Neural-network predictions for real and hypothetical materials (not simulated directly):

A missing oxygen atom (VO) in O5Sc2Zr (P6_3/mmc, no. 194) was studied in ML-r²SCAN with HSE06 band edges (remark: further charges may be stable), where its (1+/0) defect level above the top of the valence band equals 3.90 eV. The (001) surface of AsBGa2 (P2_1/m, no. 11) was studied in ML-RPBE, where its ΔE_C (RPBE) equals 3.81 eV. The (102) surface of AuBi2Se2 (P-42_1m, no. 113) was studied in ML-DFT-r2SCAN, where its E_vac − E_F equals 4.34 eV. Oxygen-site nitrogen (NO) in CrO3 (Pnma, no. 62) was studied in an ML model of the study of a defect (r²SCAN+rVV10, against HSE06's band edges) (remark: further charges may be stable), where its defect formation energy at mid-gap under the most favorable growth conditions equals 4.10 eV. a crystalline TaZrC2 electrode on a-ZrO2 was studied in ML-DFT-r2SCAN (remark: a learned potential made the glass), where its work of adhesion W_ad for rigid separation equals 2.06 J/m2. Within ML-HSE06, on the structure from r²SCAN, Li3MoN3 (Cc, no. 9) is found to have a high-frequency dielectric constant (HSE06) of 5.14. Na2PRb (Fm-3m, no. 225) was studied in ML-r²SCAN, quasi-harmonic to first order, where its mean linear thermal expansion coefficient at room temperature from r2SCAN equals 36.4 ×10⁻⁶ K⁻¹. Within ML-r²SCAN+rVV10, C6H4Cl8N2P4 (P2_1/c, no. 14) is found to have a m_h* of 6.7 mₑ. TeY2 (R-3m, no. 166) was studied in ML-DFT-r2SCAN, where its compression modulus equals 51.2 GPa. C18H26Ge4O12Zn (P-1, no. 2) was studied in ML-r²SCAN+rVV10, where its compression modulus equals 16.9 GPa. Within ML-DFT-r2SCAN, the (210) surface of AlV4 (I4/m, no. 87) is found to have an E_vac − E_F of 4.25 eV. P4/mmm FePt(100) on P63/mmc MoS2(0001) was studied in ML-r²SCAN+rVV10 (remark: this method failed a lab check), where its work of separation equals 1.38 J/m2. Within ML-r²SCAN with HSE06 band edges, a tellurium antisite on the arsenic site (TeAs) in AlAsHgTe (R3m, no. 160) (remark: further charges may be stable) is found to have a (1+/0) defect level above the top of the valence band of 0.83 eV. COSTi2 (P-3m1, no. 164) was studied in ML-PBEsol with spin–orbit coupling, where its electrical resistivity at 300 K equals 59 micro-ohm cm. Ag3GaI4 (Cmcm, no. 63) (temperature: 300) was studied in ML-r²SCAN+rVV10, where its direction-averaged phonon thermal conductivity of the isotopically pure crystal at room temperature from the Boltzmann transport equation with r2SCAN equals 0.286 W/mK. The (11-20) surface of Y2AlTe4 (R3m) was studied in ML-r²SCAN+rVV10, where its surface energy γ equals 0.65 J/m2. Within ML-r²SCAN+rVV10, quasi-harmonic to first order, β-Fe2Ge is found to have a mean linear thermal expansion coefficient at room temperature from r2SCAN of 16.0 ×10⁻⁶ K⁻¹. Within ML-r²SCAN with HSE06 band edges, selenium-site nitrogen (N_Se) in Np6Se25V4 (P-1, no. 2) (remark: further charges may be stable) is found to have a (0/1-) defect level above the top of the valence band of 0.53 eV. A pair of Hf_B and B_Hf antisite defects in BHfIn (P-3m1, no. 164) (charge: 0) was studied in ML-DFT-r2SCAN, where its formation energy of a pair of neighbouring anti-site defects equals 4.93 eV. The (01-1) surface of SrMgNi(PO4)2 (P-1) was studied in ML-r²SCAN+U, where its ionization potential (IP) equals 6.94 eV. Within ML-DFT-r2SCAN, the (118) surface of HoIn7Pd2 (I4/mmm, no. 139) is found to have a surface energy γ of 0.90 J/m2. LaNb3S6 (P6322) was studied in ML-r²SCAN+rVV10, where its shear modulus μ equals 50 GPa. SnSbO2 (Fddd) was studied in ML-DFT-HSE06, where its estimated energy gap equals 0.00 eV. Within ML-DFT-r2SCAN, the (101) surface of NaNbO6Pr2 (P2_1/c, no. 14) (remark: 4f levels left out) is found to have an ionization potential (IP) of 4.75 eV.